compound; functional; remark; Schottky barrier Φn [eV]
P4/mmm TiAl(001) deposited on I4̄2d SiO₂(100), lattice match 2; ML-r2SCAN+rVV10 with HSE06 band edges; this method failed a lab check; 2.44
Fm3̄m ThP(100) deposited on Fdd2 Sr₃P₄(110); ML-r2SCAN+rVV10 with HSE06 band edges; this method failed a lab check; 0.29
Pm3̄m Ti₃AlC(100) deposited on Pnma BeAl₂O₄(100); ML-r2SCAN+rVV10 with HSE06 band edges; this method failed a lab check; 4.12
Fm-3m TaC(100) on R-3c AlF3(01-12); ML-r2SCAN+rVV10 with HSE06 band edges; this method failed a lab check; 1.64